* Al6Te4Pb3Se4S2O2 in C2: ML-r²SCAN+rVV10 shifted to the HSE06 gap estimated onset above band gap 0.332 eV
* Rb2Li14Si2SnO14 in P21: ML-r²SCAN shifted to the HSE06 gap estimated onset above band gap 0.332 eV
* BaHf(CN2)3 in R3: ML-r²SCAN shifted to the HSE06 gap estimated onset above band gap 0.120 eV
* C11H18BNO5 in P2_1: ML-r²SCAN+rVV10 shifted to the HSE06 gap estimated onset above band gap 0.052 eV
* Lu3K2SbO8 in R-3m: ML-r²SCAN shifted to the HSE06 gap estimated onset above band gap 0.423 eV
* Se16H13FO2S in P-1: ML-r²SCAN+rVV10 shifted to the HSE06 gap estimated onset above band gap 0.107 eV
* SeRb2KAu4 in R-3m: ML-r²SCAN shifted to the HSE06 gap with spin–orbit coupling estimated onset above band gap 0.578 eV
* W2Cs3Cl9 in P2_1: ML-r²SCAN+U+rVV10 shifted to the HSE06 gap estimated onset above band gap 0.129 eV
* MoAlAcO6 in P312: ML-r²SCAN shifted to the HSE06 gap estimated onset above band gap 0.522 eV
* TiAlKO4 in I-4: ML-r²SCAN shifted to the HSE06 gap estimated onset above band gap 0.101 eV
* TbTe2SbO9 in C2/c: ML-r²SCAN shifted to the HSE06 gap (remark: 4f levels left out) estimated onset above band gap 0.259 eV
* SrNiCr3O8 in R-3m: ML-r²SCAN+U shifted to the HSE06 gap estimated onset above band gap 0.121 eV